Machine-learning estimates, not calculations

Calculations on cubic LaSn₃ (100) covered by tetragonal V₃S (110) with ML-r2SCAN+rVV10 yield an interface separation energy of 1.96 J m⁻². Calculations on cubic Ta (110) covered by cubic Cu (100) with ML-r2SCAN+rVV10 yield an interface separation energy of 4 J m⁻². With ML-r2SCAN+rVV10, we obtain for cubic ScRh₃ (111) covered by hexagonal Zn (0001) an interface separation energy of 2.98 J m⁻². With ML-r2SCAN+rVV10, we obtain for cubic Y₂Ti₂O₇ (110) covered by hexagonal Mn₅Ge₃ (101̄0) (remark: this method failed a lab check: work of separation) an interface separation energy of 0.93 J m⁻². Calculations on Pm-3m NiAl(110) on Pm-3m VIr3(110) with ML-r2SCAN+rVV10 yield an interface separation energy of 4.25 J m⁻². Calculations on hexagonal CaAgP (101̄0) covered by hexagonal TiB₂ (0001) with ML-r2SCAN+rVV10 (remark: this method failed a lab check: work of separation) yield an interface separation energy of 3.56 J m⁻². Calculations on orthorhombic ScAlO₃ (100) covered by tetragonal K₂MgH₄ (001) with ML-r2SCAN+rVV10 yield an interface separation energy of 0.69 J m⁻². With ML-r2SCAN+rVV10, we obtain for orthorhombic CaTiO₃ (001) covered by trigonal SiO₂ (101̄0) an interface separation energy of 2.97 J m⁻². With ML-r2SCAN+rVV10, we obtain for Fm-3m ThSe(100) on Fm-3m Cu(110) an interface separation energy of 1.86 J m⁻². Calculations on tetragonal CdSnAs₂ (110) covered by cubic GaSb (110) with ML-r2SCAN+rVV10 yield an interface separation energy of 1.38 J m⁻². With ML-r2SCAN+rVV10, we obtain for P63/mmc PdTe(0001) on C2/m NbSb2(10-1) an interface separation energy of 1.42 J m⁻². With ML-r2SCAN+rVV10, we obtain for tetragonal Ba₄Sb₂O (101) covered by cubic MgTe₂ (100) an interface separation energy of 0.76 J m⁻².